{"formula": "Cu₁₃S₁₆", "sg": "P1̄", "xc": "ML-DFT-r2SCAN", "modulus of elasticity in shear [GPa]": 22}
{"formula": "CaCuSn2Te4", "sg": "P2/m", "xc": "ML-r2SCAN+rVV10", "ΔEf [eV/atom]": -0.6}
{"formula": "Y3RhPt2MnSb2", "sg": "Amm2", "xc": "ML-DFT-r2SCAN", "modulus of elasticity in shear [GPa]": 48}
{"formula": "MgCaP₂", "sg": "P2₁/m", "xc": "ML-DFT-HSE06", "predicted band gap [eV]": 0.6}
{"formula": "Rb₂Se₂", "sg": "P6̄2m", "case": "selenium-site arsenic", "xc": "ML-r2SCAN+rVV10 with HSE06 band edges", "remark": "further charges may be stable", "(-/0) CTL above the VBM [eV]": 1.7}
{"formula": "SrCsBAsP", "sg": "P3", "xc": "ML-DFT-r2SCAN", "ΔEf [eV/atom]": -0.8}
{"formula": "MnGe₂Te₂Se₂", "sg": "C2/m", "xc": "ML-r2SCAN+U", "predicted band gap [eV]": 0.4}
{"formula": "HfScLaON glass (25.3 at.% Hf, 7.7 at.% Sc, 5.4 at.% La, 44.4 at.% O and 17.3 at.% N)", "xc": "ML-r2SCAN with HSE06's shift", "remark": "a learned potential made the glass; this method failed a lab check", "predicted band gap energy by the Tauc method [eV]": 3.7}
{"formula": "GaAlSe₂", "sg": "Cc", "case": "gallium-site magnesium", "xc": "ML-DFT-HSE06", "remark": "further charges may be stable", "(-/0) CTL above the VBM [eV]": 0.5}
{"formula": "AlSb", "sg": "P6₃/mmc", "xc": "ML-DFT-r2SCAN", "predicted band gap [eV]": 0.0}
{"formula": "cubic barium telluride (100) on a sodalite-type tetracalcium trialuminate (100) substrate", "xc": "ML-r2SCAN+rVV10 with HSE06 band edges", "valence-band offset (BaTe minus Ca₄Al₆O₁₃) [eV]": 2.9}
{"formula": "MoTaCsN₄(0001) slab", "sg": "R3̄m", "xc": "ML-r2SCAN+rVV10", "γ_surf [J m⁻²]": 0.2}